ML-r2SCAN+U+rVV10 gives the (20-1) surface of Ni7Ga2O10 [Cm] an E_vac − E_VBM of 5.35 eV. ML-r2SCAN+U gives Nb2Mn3O10 [P42/mnm] a heat of formation of -2.42 eV per atom.